A fitted model's guesses for known or invented materials:

CdTe(110) [F-43m]/Ge(111) [Fd-3m] junction, fit 3 | ML-r²SCAN+rVV10 with HSE06 band edges | valence offset (film less substrate) -1.03 eV
a-Si0.717N0.283:H (40 at.% H, mass density 2.305 g cm⁻³) | ML-r2SCAN (remark: a learned potential made the glass) | static dielectric constant 9.9